# Surrogate-model predictions for possibly hypothetical materials (not simulated directly)

When Sc5Si3/Si (111), with segregated C is calculated with ML-r2SCAN with HSE06 band edges (remark: this method failed a lab check), the n-type SBH is 0.25 eV.